Estimates, from a fitted model

# ML-estimated band gap [eV]; ML-estimated heat conductivity [W/(cm K)]; ML-estimated ion-clamped dielectric constant
Eu3Sb4O9 [Pnma] is 1.82 0.0207 4.54
K1.5Fe4O7H0.5 is 1.91 0.0436 4.27
CsYS2 is 3.89 0.0226 4.57
Rb2Sn(PSe3)2 is 2.01 0.0062 5.8
Ba2PtO4 is 1.66 0.0215 4.87
La5NaSe8 is 2.10 0.0107 7.6
Tm2TiO5 is 3.87 0.0376 3.93
Ag2CSiS4 is 3.07 0.00501 5.3
BaSrMo1.92Sb0.08O8 is 4.35 0.0288 3.55
Si0.9Ge0.1O2 [C2/c] is 7.61 0.0415 2.42
Lu0.96Pr0.04PO4 is 8.57 0.075 3.05
CuNbO2 is 1.19 0.111 9.1
RbCl0.85Br0.15 is 7.72 0.0190 2.23
Cs2SnI5.54Cl0.46 is 1.28 0.00373 4.53
ZnHg3S1.6Se0.4Cl4 is 2.53 0.00387 4.25
Rb7Sn2Cl15 is 4.13 0.0057 2.54
InP2I6Br3 is 2.22 0.0053 5.3
PbBeTeF is 1.23 0.0481 8.7
KAl5Se7.85S0.15 [P-42m] is 3.12 0.0149 4.83
K2Be2Zn2Si2.8Ge0.2O11 [Imma] is 5.92 0.0258 2.61
NaLaSnS4 is 2.56 0.0110 5.3
CsDy2Cl7 is 6.33 0.0071 2.96
Hg1.2Cd1.8Se2I2 is 2.19 0.00417 5.8
Er0.1Lu0.9PO4 is 8.49 0.071 3.04
HoNi0.94Co0.06Sb is 0.20 0.0282 16.2
ZnC4F6 is 5.32 0.0181 2.08
Zn0.75Sr0.25BiO5N is 3.18 0.0094 3.79
Cu6AsS5Br is 1.50 0.0090 7.7
Mg2TiZn2Sb4O16 is 3.72 0.0350 3.91
In2FeS3.33Se0.67 is 1.30 0.0208 6.9
Sn0.7Si0.3Te is 0.54 0.0092 21.2
Sb2S1.16Se1.84 is 1.30 0.0100 14.3